A fitted model's guesses for possibly hypothetical materials.

ML-DFT-HSE06 run on In2HgTe2SI2 in C2/c finished: predicted energy gap = 2.08 eV